These calculated values have been blurred a little, so none is exact

Within approximate HSE06, the C–W complex (C$_{\mathrm{O}}$–W$_{\mathrm{Hf}}$) in m-HfO$_{2}$ (remark: C_O–W_Hf can rearrange into a lower defect) is found to have a binding energy of the complex (energy cost of separating the pair) for (C$_{\mathrm{O}}$–W$_{\mathrm{Hf}}$)$^{-2}$ from C$_{\mathrm{O}}^{-2}$ + W$_{\mathrm{Hf}}^{0}$ of 0.17 eV.
Within approximate HSE06, F on O's site next to a vacancy of Zn in wurtzite ZnO (P63mc) is found to have a binding energy of the complex (energy cost of separating the pair) for (F$_{\mathrm{O}}$–V$_{\mathrm{Zn}}$)$^{+1}$ from F$_{\mathrm{O}}^{+1}$ + V$_{\mathrm{Zn}}^{0}$ of 1 eV.
The B–B complex (B$_{\mathrm{Al}}$–B$_{\mathrm{Al}}$) in AlN was studied in approximate HSE06, where its binding energy of the complex (energy cost of separating the pair) for neutral pair from neutral constituents equals -0.36 eV.
The B–Hf complex (B$_{\mathrm{Si}}$–Hf$_{\mathrm{Si}}$) in alpha-quartz O$_{2}$Si (P3$_{2}$21) was studied in approximate HSE06, where its binding energy of the complex (energy cost of separating the pair) for (B$_{\mathrm{Si}}$–Hf$_{\mathrm{Si}}$)$^{0}$ from B$_{\mathrm{Si}}^{0}$ + Hf$_{\mathrm{Si}}^{0}$ equals 0.34 eV.
Within approximate HSE06, the S–H complex (S$_{\mathrm{N}}$–H$_{\mathrm{i}}$) in GaN is found to have a binding energy of the complex (energy cost of separating the pair) for (S$_{\mathrm{N}}$–H$_{\mathrm{i}}$)$^{+2}$ from S$_{\mathrm{N}}^{+1}$ + H$_{\mathrm{i}}^{+1}$ of -0.15 eV.
The F–F complex (F$_{\mathrm{O}}$–F$_{\mathrm{i}}$) in monoclinic O$_{2}$Zr (P2$_{1}$/c) was studied in approximate HSE06 (remark: F_O–F_i(+2) can rearrange into a lower defect; F_O–F_i can rearrange into a lower defect; F_i(+1) can rearrange into a lower defect; F_i can rearrange into a lower defect), where its binding energy of the complex (energy cost of separating the pair) for (F$_{\mathrm{O}}$–F$_{\mathrm{i}}$)$^{+2}$ from F$_{\mathrm{O}}^{+1}$ + F$_{\mathrm{i}}^{+1}$ equals 0.42 eV.
The Si–O complex (Si$_{\mathrm{C}}$–O$_{\mathrm{i}}$) in 4H-CSi was studied in approximate HSE06, where its binding energy of the complex (energy cost of separating the pair) for (Si$_{\mathrm{C}}$–O$_{\mathrm{i}}$)$^{+2}$ from Si$_{\mathrm{C}}^{+1}$ + O$_{\mathrm{i}}^{+1}$ equals 3 eV.
The Al–Ca complex (Al$_{\mathrm{Ga}}$–Ca$_{\mathrm{Ga}}$) in β-Ga$_{2}$O$_{3}$ (C2/m) was studied in approximate HSE06, where its binding energy of the complex (energy cost of separating the pair) for (Al$_{\mathrm{Ga}}$–Ca$_{\mathrm{Ga}}$)$^{+1}$ from Al$_{\mathrm{Ga}}^{0}$ + Ca$_{\mathrm{Ga}}^{+1}$ equals 0.01 eV.
The C–Mg complex (C$_{\mathrm{O}}$–Mg$_{\mathrm{Al}}$) in α-Al$_{2}$O$_{3}$ (R-3c) was studied in approximate HSE06, where its binding energy of the complex (energy cost of separating the pair) for (C$_{\mathrm{O}}$–Mg$_{\mathrm{Al}}$)$^{+2}$ from C$_{\mathrm{O}}^{+3}$ + Mg$_{\mathrm{Al}}^{-1}$ equals 1.53 eV.
Within approximate HSE06, the F–vacancy complex (F$_{\mathrm{O}}$–V$_{\mathrm{O}}$) in C-type O$_{3}$Y$_{2}$ is found to have a binding energy of the complex (energy cost of separating the pair) for (F$_{\mathrm{O}}$–V$_{\mathrm{O}}$)$^{+1}$ from F$_{\mathrm{O}}^{+1}$ + V$_{\mathrm{O}}^{0}$ of -0.18 eV.
N on O's site next to a vacancy of O in rutile GeO2 (P42/mnm) was studied in approximate HSE06, where its binding energy of the complex (energy cost of separating the pair) for Fermi energy at mid-gap equals 1.15 eV.
Within approximate HSE06, N on O's site next to Y on Zr's site in HfZrO4 (Pc) (an ordered alloy) (remark: the host may rearrange around N_O–Y_Zr(+6); N_O–Y_Zr(+6) may not be converged; the host may rearrange around N_O(+5); N_O(+5) may not be converged; the host may rearrange around Y_Zr(+1)) is found to have a binding energy of the complex (energy cost of separating the pair) for (N$_{\mathrm{O}}$–Y$_{\mathrm{Zr}}$)$^{+6}$ from N$_{\mathrm{O}}^{+5}$ + Y$_{\mathrm{Zr}}^{+1}$ of 1.33 eV.
The Sn–Zn complex (Sn$_{\mathrm{Si}}$–Zn$_{\mathrm{Si}}$) in Si was studied in approximate HSE06, where its binding energy of the complex (energy cost of separating the pair) for neutral pair from neutral constituents equals 0.51 eV.